Machine-learning estimates, not calculations

ML-estimated HSE06 gives the Lu–C complex (Lu_Hf–Cᵢ) in o-hafnium oxide in Pca2₁ a complex binding energy (energy released on pairing) for EF at midgap of 0.99 eV.
estimated HSE06 predicts that the Ge–Si complex (GeZr–SiZr) in monoclinic zirconia in P2₁/c has a complex binding energy (energy released on pairing) for (Ge_Zr–Si_Zr)⁺ from Ge_Zr⁰ + Si_Zr⁺ of 0.66 eV.